Machine-learning estimates, not calculations

We ran ML-estimated r²SCAN+rVV10 on TiAlN$_{2}$(001) [P4/mmm] [rock salt (100)] on MgH$_{2}$(100) [P4$_{2}$/mnm] (remark: this method failed a lab check: work of separation) and found that its ideal work of separation is 2.03 J/m^2.
When BaCu$_{2}$Se$_{2}$(001) [Pnma] on CuAlS$_{2}$(110) [I$\bar{4}$2d] is calculated with ML-estimated r²SCAN+rVV10, the ideal work of separation is 0.86 J/m^2.
When B$_{13}$C$_{2}$(0001) [R$\bar{3}$m] on Ir(111) [Fm$\bar{3}$m] is calculated with ML-estimated r²SCAN+rVV10, the ideal work of separation is 5.67 J/m^2.
When SrO(100) [Fm$\bar{3}$m] on LuNbO$_{4}$(110) [C2/c] is calculated with ML-estimated r²SCAN+rVV10, the ideal work of separation is 0.99 J/m^2.
We ran ML-estimated r²SCAN+rVV10 on Pm-3m HoHg(100) on Fm-3m CaO(100) (remark: this method failed a lab check: work of separation) and found that its ideal work of separation is 1.15 J/m^2.
When GeTe(100) [Fm$\bar{3}$m] on Na$_{2}$HgO$_{2}$(001) [I4/mmm] is calculated with ML-estimated r²SCAN+rVV10, the ideal work of separation is 0.28 J/m^2.
We ran ML-estimated r²SCAN+rVV10 on NiO(100) [Fm$\bar{3}$m] on B$_{6}$P(10$\bar{1}$1) [R$\bar{3}$m] and found that its ideal work of separation is 1.39 J/m^2.
We ran ML-estimated r²SCAN+rVV10 on V$_{3}$Ge(100) [Pm$\bar{3}$n] on CaS(100) [Fm$\bar{3}$m] (remark: this method failed a lab check: work of separation) and found that its ideal work of separation is 1.19 J/m^2.
When Li$_{3}$P(0001) [P6$_{3}$/mmc] on MgO$_{2}$H$_{2}$(0001) [P$\bar{3}$m1] is calculated with ML-estimated r²SCAN+rVV10, the ideal work of separation is 0.6 J/m^2.
When Sm(0001) [P6$_{3}$/mmc] on IrGe(001) [Pnma] is calculated with ML-estimated r²SCAN+rVV10, the ideal work of separation is 3.7 J/m^2.
We ran ML-estimated r²SCAN+rVV10 on CoB(210) [Pnma] on CaH$_{2}$(011) [Pnma] (remark: this method failed a lab check: work of separation) and found that its ideal work of separation is 1.7 J/m^2.
We ran ML-estimated r²SCAN+rVV10 on La$_{2}$BiO$_{2}$(101) [I4/mmm] on Pd$_{2}$B(010) [Pnnm] and found that its ideal work of separation is 1.72 J/m^2.
When P4/mmm TiAl(110) on Fm-3m Ac(100) is calculated with ML-estimated r²SCAN+rVV10, the ideal work of separation is 1.97 J/m^2.
We ran ML-estimated r²SCAN+rVV10 on TiO$_{2}$(100) [P4$_{2}$/mnm] on PbSe(100) [Fm$\bar{3}$m] and found that its ideal work of separation is 0.3 J/m^2.
We ran ML-estimated r²SCAN+rVV10 on Si(111) [Fd$\bar{3}$m] on K$_{3}$P(0001) [P6$_{3}$/mmc] and found that its ideal work of separation is 0.87 J/m^2.
We ran ML-estimated r²SCAN+rVV10 on Sc(0001) on InTaO4(010) (wolframite structure) (remark: this method failed a lab check: a work of adhesion's change between two substrates) and found that its ideal work of separation is 3.44 J/m^2.
When HfN(100) [Fm$\bar{3}$m] on Cr$_{5}$B$_{3}$(112) [I4/mcm] is calculated with ML-estimated r²SCAN+rVV10, the ideal work of separation is 3.85 J/m^2.
When Na(110) [Im$\bar{3}$m] on LaCuOSe(100) [P4/nmm] is calculated with ML-estimated r²SCAN+rVV10 (remark: this method failed a lab check: work of separation), the ideal work of separation is 0.69 J/m^2.
When Li$_{2}$Se(110) [Fm$\bar{3}$m] on PrAlO$_{3}$(11$\bar{2}$0) [R$\bar{3}$c] is calculated with ML-estimated r²SCAN+rVV10, the ideal work of separation is 1.16 J/m^2.
We ran ML-estimated r²SCAN+rVV10 on P4/nmm Ta2Se(001) on R-3 ZnSnF6(11-20) (remark: this method failed a lab check: work of separation) and found that its ideal work of separation is 0.47 J/m^2.
When Mo(110) [Im$\bar{3}$m] on CuAl$_{2}$(110) [I4/mcm] is calculated with ML-estimated r²SCAN+rVV10, the ideal work of separation is 4.04 J/m^2.
We ran ML-estimated r²SCAN+rVV10 on Cu$_{2}$ZnGeSe$_{4}$(101) [I$\bar{4}$2m] on CuInSe$_{2}$(101) [I$\bar{4}$2d] and found that its ideal work of separation is 1.38 J/m^2.
When I4/mcm Ni2B(211) on Cmc21 Mg2PN3(100) is calculated with ML-estimated r²SCAN+rVV10 (remark: this method failed a lab check: work of separation), the ideal work of separation is 1.72 J/m^2.
When PrMg$_{2}$(111) [Fd$\bar{3}$m] on CaTe(100) [Fm$\bar{3}$m] is calculated with ML-estimated r²SCAN+rVV10 (remark: this method failed a lab check: work of separation), the ideal work of separation is 0.79 J/m^2.